Surrogate-model predictions

ML-estimated r2SCAN+rVV10 gives a Cu (110)/TbZn (110) junction an ideal work of separation (W_sep) of 2.91 J m-2.

ML-estimated r2SCAN+rVV10 predicts that C2/m Ga4GeO8(001) on I4/mmm Ba2ZrO4(110) has an ideal work of separation (W_sep) of 1.43 J m-2.

ML-estimated r2SCAN+rVV10 gives a Rh₂P (110)/AgInSe₂ (101) junction (remark: this method failed a lab check: work of separation) an ideal work of separation (W_sep) of 1.4 J m-2.

ML-estimated r2SCAN+rVV10 gives a Pd₃Te₂ (110)/Y₂Si₂O₇ (110) junction (remark: this method failed a lab check: work of separation) an ideal work of separation (W_sep) of 0.6 J m-2.